Surrogate-model predictions

Compound, Theory, Remark, Work of separation [J/m²]
cubic Laves phase ScNi2(111)/trigonal GeO2(10-11) interface, estimated r2SCAN+rVV10, this method failed a lab check: work of separation, 3.2
P63/mmc Cd(0001) on C2/m TaSb2(001), estimated r2SCAN+rVV10, -, 1.7
orthorhombic CrB(111)/MoSi2-type TaNi2(001) interface, estimated r2SCAN+rVV10, -, 4.7
hexagonal LaZn5(11-21)/orthorhombic SrCaSi(100) interface, estimated r2SCAN+rVV10, this method failed a lab check: work of separation, 1.4
tetragonal V3B2(100)/rutile IrO2(110) interface, estimated r2SCAN+rVV10, -, 4.5
B2 ErMg(100)/monoclinic Ni3Sn4(001) interface, estimated r2SCAN+rVV10, -, 2.8
orthorhombic Mo2C(010)/fcc Cu(100) interface, estimated r2SCAN+rVV10, -, 3.6
Rh(111)/WO2(100) interface, estimated r2SCAN+rVV10, "this method has passed no lab check, and failed one on pairs that react", 2.2